Estimated by a model fitted to DFT

With ML-estimated HSE06, we obtain for Mn migration by the interstitial mechanism in HfSiO4 (I41/amd) (zircon-type, charge +2) a migration barrier of 0.44 eV.
With ML-predicted HSE06, we obtain for interstitial tantalum diffusion in bixbyite scandium sesquioxide (Ia3̄) (charge state 0) a migration barrier of 2.1 eV.
Calculations on diffusion of yttrium-site cadmium via yttrium vacancies in bixbyite yttrium sesquioxide (Ia3̄) (charge state -4) with surrogate r2SCAN yield a migration barrier of 2.39 eV.
Calculations on Ru migration by the vacancy mechanism in SiC (P63mc) (4H, on C's site, paired with a vacancy of C, charge 0) with ML-r2SCAN yield a migration barrier of 4.49 eV.
With estimated r2SCAN, we obtain for Ru migration by the interstitial mechanism in TiO2 (I41/amd) (anatase, charge +3) a migration barrier of 1.4 eV.
With ML-estimated r2SCAN, we obtain for Cr migration by the interstitial mechanism in BN (P63/mmc) (hexagonal, charge 0) a migration barrier of 0.31 eV.
Calculations on diffusion of rhodium-site fluorine via rhodium vacancies in fcc elemental rhodium (Fm3̄m) with ML-estimated r2SCAN yield a migration barrier of 0.98 eV.
With ML-r2SCAN, we obtain for diffusion of titanium-site ruthenium via titanium vacancies in rock-salt titanium(IV) carbide (Fm3̄m) a migration barrier of 5.08 eV.
With ML-predicted HSE06, we obtain for interstitial iron diffusion in zinc-blende gallium monoarsenide (F4̄3m) (charge state +3) a migration barrier of 0.88 eV.
Calculations on Sb migration by the interstitial mechanism in GaP (F-43m) (zinc-blende, charge +1) with ML-estimated HSE06 yield a migration barrier of 0.94 eV.
With ML-r2SCAN, we obtain for interstitial palladium diffusion in α-quartz silicon(IV) oxide (P3₂21) (charge state +2) a migration barrier of 0.46 eV.
With surrogate r2SCAN, we obtain for Se migration by the vacancy mechanism in HfO2 (P21/c) (monoclinic, on O's site, paired with a vacancy of O, charge +2) a migration barrier of 2.73 eV.
With ML-r2SCAN, we obtain for interstitial palladium diffusion in θ-aluminum(III) oxide (C2/m) (charge state +1) a migration barrier of 0.33 eV.
With ML-estimated r2SCAN, we obtain for diffusion of silicon-site lanthanum via silicon vacancies in C54 titanium disilicide (Fddd) a migration barrier of 1.94 eV.
With ML-estimated HSE06, we obtain for interstitial selenium diffusion in wurtzite zinc monoxide (P6₃mc) (charge state +1) a migration barrier of 0.81 eV.
With ML-estimated r2SCAN, we obtain for diffusion of aluminum-site calcium via aluminum vacancies in zinc-blende aluminium arsenide (F4̄3m) (charge state -4) a migration barrier of 2.18 eV.
Calculations on interstitial arsenic diffusion in tetragonal tin(II) oxide (P4/nmm) (charge state +3) with surrogate HSE06 yield a migration barrier of 1.09 eV.
Calculations on diffusion of indium-site tantalum via indium vacancies in bixbyite diindium trioxide (Ia3̄) (charge state -1) with estimated r2SCAN yield a migration barrier of 3.18 eV.
Calculations on diffusion of selenium-site bromine via selenium vacancies in zinc-blende ZnSe (F4̄3m) (charge state +1) with ML-predicted r2SCAN yield a migration barrier of 2.23 eV.
With ML-r2SCAN, we obtain for interstitial tantalum diffusion in ordered crystalline indium gallium zinc oxide (P2/m) (charge state +2) a migration barrier of 1.14 eV.
Calculations on interstitial ruthenium diffusion in diamond-cubic germanium (Fd3̄m) (charge state 0) with ML-HSE06 yield a migration barrier of 0.71 eV.
With surrogate r2SCAN, we obtain for interstitial molybdenum diffusion in zinc-blende boron monoarsenide (F4̄3m) (charge state +1) a migration barrier of 1.75 eV.
With estimated HSE06, we obtain for interstitial nitrogen diffusion in fluorite-type calcium difluoride (Fm3̄m) (charge state +3) a migration barrier of 0.91 eV.
Calculations on interstitial phosphorus diffusion in cuprite red copper oxide (Pn3̄m) (charge state +5) with ML-HSE06 yield a migration barrier of 1.6 eV.